Machine-learning estimates, not calculations

| formula | functional | remark | work of separation [J/m²] |
|---|---|---|---|
| film of aluminum(100) on Sr3P2O8(0001) | surrogate r2SCAN+rVV10 | this method failed a lab check: work of separation | 0.33 |
| film of zirconium(10-11) on indium monotelluride (110) | surrogate r2SCAN+rVV10 | - | 2.41 |
| film of Ta5B6(010) on VTc(110) | surrogate r2SCAN+rVV10 | - | 6.02 |
| film of LaRh2(111) on rhenium(10-11) | surrogate r2SCAN+rVV10 | - | 3.62 |
| film of Mo3Ge(100) on V3Ge(110) | surrogate r2SCAN+rVV10 | - | 5.41 |
| film of chromium disilicide (10-10) on BaZrN2(001) | surrogate r2SCAN+rVV10 | - | 2.12 |
| film of aluminum(111) on nickel carbide (01-12) | surrogate r2SCAN+rVV10 | - | 4.38 |
| Pm-3n V3Ge(100) on I41/amd Zr9S2(001) | surrogate r2SCAN+rVV10 | - | 3.84 |